Rough figures, taken from calculations and perturbed at random

At the approximate HSE06 level, Ca on Al's site next to F on O's site in α-Al2O3 in R-3c shows a +1/0 level, VBM-referenced of 0.42 eV.